Surrogate-model predictions

4H-SiC, C<sub>Si</sub>–Se<sub>C</sub> pair / surrogate HSE / binding energy (Fermi energy at the conduction band edge, > 0 is attractive): 2.09 eV
2H-MoS<sub>2</sub> (P6<sub>3</sub>/mmc), Li<sub>Mo</sub>–Re<sub>Mo</sub> pair / ML-HSE / binding energy (Li<sub>Mo</sub>[−2] + Re<sub>Mo</sub>[+1] -> (Li<sub>Mo</sub>–Re<sub>Mo</sub>)[−1], > 0 is attractive): 1.12 eV